Estimates, from a fitted model

Columns: ML-estimated electron affinity EA [eV]; ML-estimated ion-clamped dielectric constant; ML-estimated volume per atom [Å³/atom]; ML-estimated Vickers hardness [gigapascals]; ML-estimated thermal conductivity [W/(m K)]
K8Sc2I4O21 is 1.60 2.98 14.9 2.92 1.6
Be3P2 (P42/nmc, #137) is 3.25 8.1 12.8 9.5 22